Surrogate-model predictions for materials that may not exist (not calculations):

Q: What does ML-r2SCAN with hybrid band edges give for BScO3 on top of GaSb (remark: a learned potential made the glass; this method failed a lab check)?
A: The conduction band offset (BScO3 relative to GaSb) is 2.91 eV.

Task: estimate the ML-r2SCAN with hybrid band edges result for P2O5 on top of GaAs (remark: a learned potential made the glass; this method failed a lab check).
Answer: conduction band offset (P2O5 relative to GaAs) 3.91 eV

Task: estimate the ML-r2SCAN with hybrid band edges result for Ta2Zr2O9 on top of AlGaAs2 (remark: a learned potential made the glass; this method failed a lab check).
Answer: conduction band offset (Ta2Zr2O9 relative to AlGaAs2) 0.60 eV

Task: estimate the ML-r2SCAN with hybrid band edges result for Tm0.8Y0.2O1.5 on top of Ge (remark: a learned potential made the glass; this method failed a lab check; 4f levels left out).
Answer: conduction band offset (Tm0.8Y0.2O1.5 relative to Ge) 2.63 eV

Task: estimate the ML-r2SCAN with hybrid band edges result for BTbO3 on top of Si (remark: a learned potential made the glass; this method failed a lab check; 4f levels left out).
Answer: conduction band offset (BTbO3 relative to Si) 2.28 eV

Q: What does ML-r2SCAN with hybrid band edges give for In0.7Si0.3O0.37N0.86 on top of Si (remark: a learned potential made the glass; this method failed a lab check)?
A: The conduction band offset (In0.7Si0.3O0.37N0.86 relative to Si) is -0.65 eV.

Task: estimate the ML-r2SCAN with hybrid band edges result for Hf0.9Y0.1O1.95 on top of 1L-WSe2 (remark: a learned potential made the glass; this method failed a lab check).
Answer: conduction band offset (Hf0.9Y0.1O1.95 relative to WSe2) 1.65 eV

Q: What does ML-r2SCAN with hybrid band edges give for Si0.9Mg0.1O1.9 on top of In2AsP (remark: a learned potential made the glass; this method failed a lab check)?
A: The conduction band offset (Si0.9Mg0.1O1.9 relative to In2AsP) is 4.62 eV.

Task: estimate the ML-r2SCAN with hybrid band edges result for Ti0.7Si0.3O2 on top of InGaP2 (remark: a learned potential made the glass; this method failed a lab check).
Answer: conduction band offset (Ti0.7Si0.3O2 relative to InGaP2) 1.13 eV

Task: estimate the ML-r2SCAN with hybrid band edges result for Ti0.9Bi0.1O1.19N0.51 on top of GaN (remark: a learned potential made the glass; this method failed a lab check).
Answer: conduction band offset (Ti0.9Bi0.1O1.19N0.51 relative to GaN) 0.09 eV

Q: What does ML-r2SCAN with hybrid band edges give for P0.6Ga0.4O2.1 on top of 1L-WSe2 (remark: a learned potential made the glass; this method failed a lab check)?
A: The conduction band offset (P0.6Ga0.4O2.1 relative to WSe2) is 1.02 eV.

Task: estimate the ML-r2SCAN with hybrid band edges result for amorphous Sc0.7Zr0.3O1.2N0.3 on 4H-SiC (remark: a learned potential made the glass; this method failed a lab check).
Answer: conduction band offset (Sc0.7Zr0.3O1.2N0.3 relative to 4H-SiC) 0.10 eV

Q: What does ML-r2SCAN with hybrid band edges, after melting in r2SCAN give for amorphous Ta0.7Zr0.3O2.35 on GaAs (remark: this method failed a lab check)?
A: The conduction band offset (Ta0.7Zr0.3O2.35 relative to GaAs) is 1.27 eV.

Task: estimate the ML-r2SCAN with hybrid band edges result for Zr0.6Ta0.4O2.2 on top of 4H-SiC (remark: a learned potential made the glass; this method failed a lab check).
Answer: conduction band offset (Zr0.6Ta0.4O2.2 relative to 4H-SiC) 0.31 eV

Q: What does ML-r2SCAN with hybrid band edges give for Ge0.8Sc0.2O1.9 on top of InGaP2 (remark: a learned potential made the glass; this method failed a lab check)?
A: The conduction band offset (Ge0.8Sc0.2O1.9 relative to InGaP2) is 1.05 eV.

Q: What does ML-r2SCAN with hybrid band edges give for Sc0.6Si0.4O1.46N0.16 on top of Si (remark: a learned potential made the glass; this method failed a lab check)?
A: The conduction band offset (Sc0.6Si0.4O1.46N0.16 relative to Si) is 1.86 eV.

Task: estimate the ML-r2SCAN with hybrid band edges result for Hf0.8P0.2O1.8N0.2 on top of 3C-SiC (remark: a learned potential made the glass; this method failed a lab check).
Answer: conduction band offset (Hf0.8P0.2O1.8N0.2 relative to 3C-SiC) 2.43 eV

Q: What does ML-r2SCAN with hybrid band edges give for amorphous Ta0.9Y0.1O2.4 on monolayer MoS2 (remark: a learned potential made the glass; this method failed a lab check)?
A: The conduction band offset (Ta0.9Y0.1O2.4 relative to MoS2) is 1.25 eV.

Q: What does ML-r2SCAN with hybrid band edges give for Si0.5Ti0.5O1.45N0.36 on top of GaN (remark: a learned potential made the glass; this method failed a lab check)?
A: The conduction band offset (Si0.5Ti0.5O1.45N0.36 relative to GaN) is 1.32 eV.

Q: What does ML-r2SCAN with hybrid band edges give for Sc0.9Si0.1O1.55 on top of 1L-MoS2 (remark: a learned potential made the glass; this method failed a lab check)?
A: The conduction band offset (Sc0.9Si0.1O1.55 relative to MoS2) is 2.80 eV.

Task: estimate the ML-r2SCAN with hybrid band edges result for amorphous Nb0.9Mg0.1O1.43N0.61 on Ga2AsP (remark: a learned potential made the glass; this method failed a lab check).
Answer: conduction band offset (Nb0.9Mg0.1O1.43N0.61 relative to Ga2AsP) -0.16 eV

Q: What does ML-r2SCAN with hybrid band edges give for amorphous Nb1O1.82N0.45 on monolayer MoS2 (remark: a learned potential made the glass; this method failed a lab check)?
A: The conduction band offset (Nb1O1.82N0.45 relative to MoS2) is 0.17 eV.

Task: estimate the ML-r2SCAN with hybrid band edges result for amorphous Er2Zr2O7 on 4H-SiC (remark: a learned potential made the glass; this method failed a lab check; 4f levels left out).
Answer: conduction band offset (Er2Zr2O7 relative to 4H-SiC) 0.28 eV

Task: estimate the ML-r2SCAN with hybrid band edges result for HfTiO4 on top of 1L-MoS2 (remark: a learned potential made the glass; this method failed a lab check).
Answer: conduction band offset (HfTiO4 relative to MoS2) 1.13 eV